Machine-learning estimates, not calculations

According to estimated r2SCAN+rVV10, Fm-3m Cu(100) on Cmcm TiSi2(001) has a work of separation of 2.93 J/m². At the estimated r2SCAN+rVV10 level, a NbP(001)/ScRh$_{3}$(110) stack shows a work of separation of 4.78 J/m².